Estimates, from a fitted model

# ML-estimated highest phonon frequency [cm⁻¹]
Ca₀.₂Sr₀.₈Cu₁.₈₆P₂ = 347
monoclinic MnRb₃S₃ (P2₁/c, No. 14) = 365
CsGaS₂O₈ = 1274
orthorhombic Pd₀.₉Nb₀.₁F₂ (P2₁2₁2₁, No. 19) = 542
Sr₃Mg₃B₂Mo₃O₁₈ = 1254
Mn₂Rb₁₄O₉ = 373
Te3ZnO8 = 806
Ga₅Tb₃S₁₂ = 402
Sr3BeP4O14 = 1239
Ga4RuO8 = 791
tetragonal Nb₂PrRbO₇ (P4/mmm, No. 123) = 908
monoclinic MgTeH₂O₅ (C2/c, No. 15) = 2365
PrNdO3 = 542
trigonal PtCs₂N₂ (P-3m1, No. 164) = 1072
PtK₂Se₂ = 224
FeAlBa₂O₅ = 822
Sn₃HI₁₂Br = 590
LiSr₂IO₆ = 743
SrCa₂BN₃ = 1724
LaNaSb₂ = 177
TiB2CdO6 = 1263
Fe₃As₄S₄O₂₁ = 1176
ZrSrNaB₃O₈ = 1363
rhombohedral Ga₂Rh₃S₂ (R-3m, No. 166) = 393
TbGaO3 = 681
Si₄Os = 482
CsBa₂IO₆ = 710
ZrSrGe₃O₉ = 911
TlFeF4 = 568
Ni₀.₉Mg₀.₁O = 515
Li4.68Ga0.32TeO6 = 718
PbSbC₂Cl = 1063